## Li6Zr3SnO12 [Ia-3, no. 206]
ML-DFT-r2SCAN results
hole mass: 4.1 m_e